Estimates from a network trained on simulations for real and hypothetical materials (not calculations).

ML-r2SCAN+rVV10 with HSE06 band edges run on tetragonal TiAl3(112) contact to γ-Sr2GeSe4(100) (remark: this method failed a lab check) finished: electron barrier = 0.6 eV
ML-r2SCAN+rVV10 with HSE06 band edges run on monoclinic TaAs2(100) contact to tetragonal MgF2(100) (remark: this method failed a lab check) finished: electron barrier = 3.0 eV
ML-r2SCAN+rVV10 with HSE06 band edges run on hexagonal YGa2(10-11) contact to half-Heusler TmNiSb(100) (remark: this method failed a lab check; 4f levels left out) finished: electron barrier = 0.2 eV
ML-r2SCAN+rVV10 with HSE06 band edges run on P21/c MoO2(10-1) on C2/m Lu2Si2O7(110) (remark: this method failed a lab check) finished: electron barrier = 3.2 eV